formula & space group & theory & v$_t$ [km s⁻¹] \\
\hline
CaIr$_3$AlB & P6/mmm & ML-r2SCAN & 2.81 \\